A fitted model's guesses for known or invented materials (not first-principles results):

crystal  space group  functional  low-frequency dielectric constant
BaSr₂Zn₂MoF₁₃  Imma, No. 74  ML-r²SCAN  10.6
SbCu3Fe4O12  Im-3  ML-r2SCAN+U and HSE06  22.4
Sr₂Ti₄O₉F₂  C2/m, No. 12  ML-r²SCAN  38.6
Ag₂Bi₂TeSe₃  C2, No. 5  ML-r2SCAN and r2SCAN+rVV10  46.1